Estimates for ideal, clean interfaces

We ran ML-predicted r2SCAN+rVV10 on Ta₃Al₂C(110) deposited on ZrTe₂(0001) and found that its interface separation energy is 1.17 J m⁻².
When Pd₂Ge(101̄0) deposited on LaVO₄(010) is calculated with ML-predicted r2SCAN+rVV10 (remark: this method failed a lab check: work of separation), the interface separation energy is 0.7 J m⁻².
When the Mg(0001)/HfSi₂(101) (C49 type) interface is calculated with ML-predicted r2SCAN+rVV10 (remark: this method has passed no lab check, and failed one on pairs that react), the work of interfacial separation per unit area is 1.79 J m⁻².
We ran ML-predicted r2SCAN+rVV10 on Sn(110) deposited on Ta(111) and found that its interface separation energy is 3.42 J m⁻².
When Tl(0001) deposited on Ti₈C₅(0001) is calculated with ML-predicted r2SCAN+rVV10, the interface separation energy is 2.43 J m⁻².
We ran ML-predicted r2SCAN+rVV10 on Ru(101̄0) deposited on BaHCl(001) (remark: this method failed a lab check: work of separation) and found that its interface separation energy is 1.1 J m⁻².
We ran ML-predicted r2SCAN+rVV10 on ThP(100) deposited on TiO₂(100) [P4₂/mnm] (remark: this method failed a lab check: work of separation) and found that its interface separation energy is 1.36 J m⁻².
When Fm-3m Cu(100) on P3121 GeO2(10-11) is calculated with ML-predicted r2SCAN+rVV10 (remark: this method failed a lab check: work of separation), the interface separation energy is 1.92 J m⁻².
We ran ML-predicted r2SCAN+rVV10 on CrO₂(110) deposited on ZrB₂(101̄1) and found that its interface separation energy is 3.05 J m⁻².
When PdGe(101) deposited on Nb₃B₂(111) is calculated with ML-predicted r2SCAN+rVV10, the interface separation energy is 3.47 J m⁻².
We ran ML-predicted r2SCAN+rVV10 on Fd-3m Ge(111) on P-3m1 CaMg2Sb2(10-11) and found that its interface separation energy is 0.95 J m⁻².
When FePt(101) deposited on RbCl(110) is calculated with ML-predicted r2SCAN+rVV10 (remark: this method failed a lab check: work of separation), the interface separation energy is 0.47 J m⁻².
We ran ML-predicted r2SCAN+rVV10 on Sc₂O₃(110) deposited on BaCO₃(001) and found that its interface separation energy is 0.8 J m⁻².
We ran ML-predicted r2SCAN+rVV10 on cubic C(100) deposited on cubic ZnS(100) and found that its interface separation energy is 2.95 J m⁻².
We ran ML-predicted r2SCAN+rVV10 on DyH₂(110) deposited on NaAlF₄(010) (remark: this method failed a lab check: work of separation) and found that its interface separation energy is 0.82 J m⁻².
We ran ML-predicted r2SCAN+rVV10 on Fm-3m Pt(110) on F-43m BN(110) (remark: this method failed a lab check: work of separation) and found that its interface separation energy is 1.98 J m⁻².
We ran ML-predicted r2SCAN+rVV10 on Nb₂C(201) deposited on LaOS(110) (remark: this method failed a lab check: work of separation) and found that its interface separation energy is 2.93 J m⁻².
We ran ML-predicted r2SCAN+rVV10 on Mg(101̄1) deposited on GaPO₄(101̄0) (remark: this method failed a lab check: work of separation) and found that its interface separation energy is 1.61 J m⁻².
When ScSb(100) deposited on CdF₂(110) is calculated with ML-predicted r2SCAN+rVV10 (remark: this method failed a lab check: work of separation), the interface separation energy is 1.22 J m⁻².
We ran ML-predicted r2SCAN+rVV10 on LaRu₂(100) deposited on MgTe(112̄0) (remark: this method failed a lab check: work of separation) and found that its interface separation energy is 1.49 J m⁻².
We ran ML-predicted r2SCAN+rVV10 on β-Co(111) deposited on Li₂PdO₂(001) (remark: this method failed a lab check: work of separation) and found that its interface separation energy is 1.01 J m⁻².
When ZrRh₃(100) deposited on MgBr₂(0001) is calculated with ML-predicted r2SCAN+rVV10 (remark: this method failed a lab check: work of separation), the interface separation energy is 0.47 J m⁻².
When Na(100) deposited on RuB₂(001) is calculated with ML-predicted r2SCAN+rVV10, the interface separation energy is 1.65 J m⁻².
We ran ML-predicted r2SCAN+rVV10 on Zr₃Te(101) deposited on AgInS₂(101) (remark: this method failed a lab check: work of separation) and found that its interface separation energy is 2.29 J m⁻².
We ran ML-predicted r2SCAN+rVV10 on WP₂(010) deposited on InSb(100) (remark: this method failed a lab check: work of separation) and found that its interface separation energy is 0.89 J m⁻².
We ran ML-predicted r2SCAN+rVV10 on Ta(110) on BaO-ended BaSnO3(001) (cubic perovskite structure) (remark: this method failed a lab check: a work of adhesion's change between two substrates) and found that its work of interfacial separation per unit area is 1.34 J m⁻².
We ran ML-predicted r2SCAN+rVV10 on FePt(101) deposited on Ta₂O₅(110) (remark: this method failed a lab check: work of separation) and found that its interface separation energy is 0.94 J m⁻².
When Fm-3m YB12(111) on P63/mmc MoSe2(0001) is calculated with ML-predicted r2SCAN+rVV10 (remark: this method failed a lab check: work of separation), the interface separation energy is 0.38 J m⁻².
We ran ML-predicted r2SCAN+rVV10 on Ag(110) deposited on Gd₃BiO₃(100) (remark: this method failed a lab check: work of separation) and found that its interface separation energy is 1.16 J m⁻².
When Fm-3m NbN(100) on P4/mmm CuAu(110) is calculated with ML-predicted r2SCAN+rVV10, the interface separation energy is 1.83 J m⁻².
We ran ML-predicted r2SCAN+rVV10 on Fm-3m ThN(111) on R-3m RbDyO2(10-14) (remark: this method failed a lab check: work of separation) and found that its interface separation energy is 1.63 J m⁻².
When ScNiBi(110) deposited on MnO₂(110) is calculated with ML-predicted r2SCAN+rVV10, the interface separation energy is 2.52 J m⁻².